Machine-learning estimates, not calculations

surrogate r2SCAN run on HfO2 (P21/c), vacancy-assisted Be on Hf sites (with V_Hf) carrying total charge -6, monoclinic finished: kinetic barrier to long-range diffusion = 1.96 eV
surrogate HSE06 run on h-BN, vacancy left by a missing N atom with W substituting for B as its nearest neighbour (remark: shallow levels aren't counted) finished: ε(-1/-2) above the valence band maximum = 5.33 eV
ML-estimated HSE06 run on zircon-type HfSiO4, aluminum replacing a hafnium atom paired with a Sn_Hf substitution finished: fixed-charge binding energy (q = 0) = 0.07 eV
ML-HSE06 run on molybdenite (moly disulfide) (P6₃/mmc), complex of interstitial vanadium and interstitial C (remark: shallow levels aren't counted) finished: (+/0) donor level above the valence band = 1.06 eV
estimated r2SCAN run on ZrO2, Ta on interstitial sites in the +2 charge state, tetragonal finished: rate-limiting migration barrier = 2.09 eV
estimated HSE06 run on SiC (P63mc), iron migration by the interstitial mechanism, 4H, charge +1 finished: migration barrier = 2.24 eV
ML-r2SCAN run on orthorhombic YF3, interstitially diffusing Se carrying total charge 0 finished: activation energy for migration = 0.64 eV
estimated HSE06 run on C, Zr on the C site paired with a C vacancy carrying total charge -2, diamond-cubic finished: rate-limiting migration barrier = 8.94 eV
estimated HSE06 run on wurtzite AlN, zinc atom occupying an aluminum site beside silicon replacing an aluminum atom finished: binding energy of the pair in charge state +1 = 0.16 eV
ML-HSE06 run on diamond cubic Si, Cr at an interstitial site as a nearest neighbour of an extra Cr atom between lattice sites (remark: shallow levels aren't counted) finished: E(+2/+1) − E_VBM = 0.51 eV
ML-predicted r2SCAN run on Al (Fm-3m), S_Al bound to a nearest-neighbour Al vacancy, fcc finished: hopping barrier for long-range diffusion = 1.12 eV
surrogate HSE06 run on SiO2 (P3221), Ga_i with charge +1, α-quartz finished: diffusion barrier = 0.33 eV